Rough figures, taken from calculations and perturbed at random

At the approximate HSE06 level, the Ca_Ga substitutional defect with Mn occupying one Ga site as its nearest neighbour in wurtzite GaN shows a transition level below conduction band (-1/-2) of 1.16 eV.